Q: What does ML-r2SCAN, from the Fermi surface give for V6ReRu3Rh [P63/mmc]?
A: The mean intraband plasma frequency is 3.31 eV.

Q: What does ML-r2SCAN give for a v_Cu^{0} center in hafnium copper nitride HfCu2N2 [P-3m1] (Cu-rich)?
A: The formation energy E_f is -0.17 eV.

Q: What does ML-r2SCAN+rVV10 give for YLa3Pt4P4 [Pnma]?
A: The shear modulus of elasticity is 52 GPa.

Task: estimate the ML-r2SCAN result for RhZr6Hf9C10O5 [Pmm2].
Answer: bulk modulus K 222 GPa

Q: What does ML-r2SCAN+rVV10 with HSE06 band edges give for Ru(0001) on LaAlO3(10−10) (rhombohedral perovskite structure)?
A: The E_c − E_F at the interface is 2.08 eV.

Q: What does ML-r2SCAN+rVV10 with HSE06 band edges give for Cr(110) on TiO2-terminated BaTiO3(001)?
A: The E_c − E_F at the interface is -0.16 eV.

Task: estimate the ML-r2SCAN result for intermetallic Hf5CuBi3(10-10) surface [P63/mcm].
Answer: specific surface energy 1.00 J m⁻²

Task: estimate the ML-r2SCAN+rVV10 result for single-layer PdSe2 contacted by NiAl(110).
Answer: ideal work of separation (unrelaxed) 2.63 J m⁻²

Task: estimate the ML-r2SCAN result for the gold ruthenium fluoride AuRuF6 [R-3].
Answer: m_e* 3.2 m₀

Task: estimate the ML-r2SCAN result for intermetallic La5Fe2(001) surface [C2/c].
Answer: specific surface energy 0.80 J m⁻²

Q: What does ML-r2SCAN+rVV10 with HSE06 band edges give for a film of rhombohedral Cs2O(0001) on rhombohedral Bi2Te2Se(0001)?
A: The E_v(Cs2O) - E_v(Bi2Te2Se) is 0.64 eV.

Q: What does ML-r2SCAN+rVV10 give for non-crystalline 67.4GeO2·12.4Al2O3·20.2SrO (remark: a learned potential made the glass)?
A: The ρ is 4.03 g/cc.